Source of all values: a machine-learned model estimating the named method's output, not calculations or measurements. Some random noise has been added.

Applied to Gd3Si5 on SiGe(110) with Mg on a host lattice site at the interface (remark: an idealized interface), estimated r2SCAN gives the interface segregation energy as -1.9 eV.
This section concerns the interface between Ir(111) and ZrO2(101) (tetragonal zirconia structure) containing 6.6 atoms/nm² of S (remark: this method failed a lab check: a work of adhesion's change between two substrates), whose separation energy per unit area (after relaxation, impurity kept on the side that minimizes the energy) in estimated r2SCAN+rVV10 is 0.4 J/m2.
We report the estimated HSE06 binding energy (energy released when two neutral defects form a neutral pair) for the first-neighbour pair formed by a single vanadium adatom and the O adatom in monolayer MoTe2 as 1.2 eV.
Density functional theory with estimated HSE06 puts the overall cluster binding energy (all species neutral, positive when more stable than the fully separated parts) for a vacant site bordered by one Sn and two Si in substitutional positions in Ge (Fd-3m) at 1.1 eV.
For the relaxed separation energy per unit area for Pd(111) on Mo2C(111) (ζ-Fe2N structure) with Mn at a dose of 5.1e14 cm^-2 trapped beneath the film (remark: this method has passed no lab check, and failed one on pairs that react), the estimated r2SCAN+rVV10 value is 4.72 J/m2.
We report the estimated r2SCAN segregation energy for Sb on the Si sublattice placed at the TiAl2-on-Si(001) interface (remark: an idealized interface) as -0.2 eV.
For the Ga-on-In substitution in the first coordination shell of interstitial Mn in bixbyite In2O3 (remark: all defects neutral), estimated HSE06 gives the defect-defect binding energy as 0.67 eV.
For a system consisting of Bi on the Si sublattice at the interface of Sc2Pt on Si(001) (remark: an idealized interface), the estimated r2SCAN interface segregation energy is about -0.96 eV.
For the interface segregation energy (referenced to the dopant inside the semiconductor, negative if the best interface site attracts it) of substitutional Be on the Si site at the interface that Si(001) forms with Pd3B (remark: an idealized interface), estimated r2SCAN yields about -2.4 eV.
The predicted interstitial detachment energy (cost of moving the added interstitial far from the cluster, all species neutral) for an interstitial Ta atom trapped by a vacant site bordered by two B in substitutional positions in Ge, using estimated HSE06, is about 4.8 eV.
For the defect binding energy (pair and separate parts all uncharged, positive means bound) for a single Re atom replacing Si next to the Zn_i defect in Si, the estimated HSE06 value is 3.17 eV.
